amorphous Pb59H41 at 1.923 g/cm³ by ML-r²SCAN+rVV10 (remark: a learned potential made the glass) -> Young's modulus 33.8 GPa
a-(Si$_{0.64}$Te$_{0.36}$)O$_{2}$ by ML-r²SCAN+rVV10 (remark: a learned potential made the glass) -> Young's modulus 55 GPa
Co-Hf-Nb-Si metallic glass (14 at.% Hf, 11 at.% Nb and 5 at.% Si, balance Co) by ML-r2SCAN (remark: a learned potential made the glass; the modulus is about 15% above a fully relaxed glass's) -> Young's modulus 149 GPa
a-Te-Se-Ge (24 at.% Se and 11 at.% Ge, balance Te) by ML-r²SCAN+rVV10 (remark: a learned potential made the glass) -> Young's modulus 17.9 GPa
amorphous lanthanum hafnium yttrium oxide (La$_{0.45}$Hf$_{0.44}$Y$_{0.11}$O$_{1.72}$) by ML-r²SCAN+rVV10 (remark: a learned potential made the glass) -> Young's modulus 104 GPa
amorphous Cr85Ca15 oxynitride with 12% N by ML-r²SCAN+rVV10 (remark: a learned potential made the glass) -> Young's modulus 66 GPa
a-Si-Ga-S (36 at.% Ga and 22 at.% S, balance Si) by ML-r²SCAN+rVV10 (remark: a learned potential made the glass) -> Young's modulus 85 GPa
titanium lanthanum aluminum oxide glass (La/(Ti+La+Al) = 0.3, Al/(Ti+La+Al) = 0.24) by ML-r²SCAN+rVV10 (remark: a learned potential made the glass) -> Young's modulus 106 GPa
amorphous Ni79W21 oxide by ML-r²SCAN+rVV10 (remark: a learned potential made the glass) -> Young's modulus 77 GPa
amorphous Fe79B8Ni13 by ML-r2SCAN (remark: a learned potential made the glass; the modulus is about 15% above a fully relaxed glass's) -> Young's modulus 149 GPa
a-Sb-Se-Te-Zr (25 at.% Se, 18 at.% Te and 11 at.% Zr, balance Sb) by ML-r²SCAN+rVV10 (remark: a learned potential made the glass) -> Young's modulus 27.4 GPa
amorphous indium tin aluminum oxide (In$_{0.4}$Sn$_{0.35}$Al$_{0.25}$O$_{1.675}$) by ML-r²SCAN+rVV10 (remark: a learned potential made the glass) -> Young's modulus 124 GPa